Estimates for ideal, clean interfaces

{"compound": "P6/mmm YCu5(11-21) on R-3m PdCoO2(0001)", "method": "ML-predicted r²SCAN+rVV10", "separation work [J m-2]": 4.45}
{"compound": "Fm-3m Rh2P(100) on P63/mmc Pt2Si3(10-10)", "method": "ML-predicted r²SCAN+rVV10", "separation work [J m-2]": 4.75}
{"compound": "Hf₃AlN(001) grown on LaCu₂(101̄1)", "method": "ML-predicted r²SCAN+rVV10", "separation work [J m-2]": 2.55}
{"compound": "ZrTe(101̄0) grown on InGaSb₂(100) [zincblende (110)]", "method": "ML-predicted r²SCAN+rVV10", "remark": "this method failed a lab check: work of separation", "separation work [J m-2]": 0.31}